A fitted model's guesses for real and hypothetical materials.

Calculations on TlCr5O8 (C2/m, no. 12) with ML-HSE yield an electronic polarizability volume of 22 Å³ per formula unit.